Rough figures, taken from calculations and perturbed at random

GaAs, nearest-neighbor V_Ga–V_As pair
functional: approximate DFT-HSE06
remark: v_As can rearrange into a lower defect; v_Ga can rearrange into a lower defect
E_bind (positive means attraction) for V_As^{•} + V_Ga′ ⇌ (V_As-V_Ga)^{×}: 2.68 eV